# Estimates from a network trained on simulations for real and hypothetical materials (not simulated directly)

Compound  Theory  Remark  Ideal work of separation [J/m²]
Fm-3m Pt(100) on I4/mmm Sr2TiO4(001), fit 2  ML-r2SCAN+rVV10  this method failed a lab check  1.44
BeF2(10-11)/NiGe(001) interface  ML-r2SCAN+rVV10  this method failed a lab check  0.61
MoSi2(110)/TaON(11-1) interface  ML-r2SCAN+rVV10  this method failed a lab check  1.85
Pnnm Bi2O2S(021) on C2/c BiO2(11-1)  ML-r2SCAN+rVV10  this method failed a lab check  0.90
LaH2(110)/Cu(100) interface, coincidence cell 3  ML-r2SCAN+rVV10  this method failed a lab check  1.86
Mg(0001)/La2SiO5(010) interface  ML-r2SCAN+rVV10  this method failed a lab check  0.67
Cu2SnTe3(010)/Ni3P(110) interface  ML-r2SCAN+rVV10  this method failed a lab check  1.15
tetragonal PbTiO3(100)/AlAsO4(10-12) interface, coincidence cell 2  ML-r2SCAN+rVV10  this method failed a lab check  1.79
PbS(110)/Bi2Ti4O11(201) interface  ML-r2SCAN+rVV10  this method failed a lab check  0.54
RuO2(110)/NbB(010) interface, coincidence cell 3  ML-r2SCAN+rVV10  this method failed a lab check  4.97
Ag(100)/Lu2Ti2O7(100) interface  ML-r2SCAN+rVV10  this method failed a lab check  0.68
Pm-3m TmIn3(100) on Fm-3m LiF(100)  ML-r2SCAN+rVV10  this method failed a lab check  0.35
Tc(0001)/LaBr3(10-11) interface  ML-r2SCAN+rVV10  this method failed a lab check  0.81
P63/mmc Tc(10-11) on Fm-3m YB12(100)  ML-r2SCAN+rVV10  this method failed a lab check  5.03
TiC(100)/orthorhombic TiO2(100) interface  ML-r2SCAN+rVV10  this method failed a lab check  1.28
P63/mmc Zr2N2S(0001) on P-4m2 InGaP2(112) [zincblende (110)]  ML-r2SCAN+rVV10  this method failed a lab check  0.73
Ti(0001)/V3B4(110) interface  ML-r2SCAN+rVV10  this method failed a lab check  5.30
Pt2Te3(0001)/KInTe2(100) interface  ML-r2SCAN+rVV10  this method failed a lab check  0.23
HfN(100)/NaHoS2(0001) interface  ML-r2SCAN+rVV10  this method failed a lab check  0.50
Fm-3m GeTe(100) on Fd-3m La2Hf2O7(110)  ML-r2SCAN+rVV10  this method failed a lab check  0.51
Pm-3m ZrRh3(110) on C2/m HgCdO2(11-1)  ML-r2SCAN+rVV10  this method failed a lab check  2.66
Sr2SnS4(100)/zinc-blende BN(100) interface  ML-r2SCAN+rVV10  this method failed a lab check  0.85
LaPd3(110)/YMg(100) interface, coincidence cell 3  ML-r2SCAN+rVV10  this method failed a lab check  3.58
PtS(101)/t-ZrO2(001) interface  ML-r2SCAN+rVV10  this method failed a lab check  0.84